# Surrogate-model predictions for possibly hypothetical materials (not calculations)

Mn3Cr9S16 (manganese chromium sulfide) in C2/m | ML-r2SCAN meta-GGA | intraband plasma energy at the r2SCAN level 0.7 eV
Hf2GaPt intermetallic in P3 | ML-r2SCAN meta-GGA | ω_p 2.4 eV
Cr3Se8 (chromium selenide) in R-3 | ML-r2SCAN meta-GGA | intraband plasma energy at the r2SCAN level 1.2 eV
MgAu8Bi3 intermetallic in P-1 | ML-r2SCAN meta-GGA | ω_p 4.1 eV
LaZrPd2Ga2 in Pm | ML-r2SCAN meta-GGA | ω_p 3.1 eV
LaHf5Ir4 intermetallic in P4/mmm | ML-r2SCAN meta-GGA | ω_p 4.0 eV
Zr3Mn2In3 in Cm | ML-r2SCAN meta-GGA | ω_p 2.1 eV
LuSiB in P-6m2 | ML-r2SCAN meta-GGA | ω_p 3.9 eV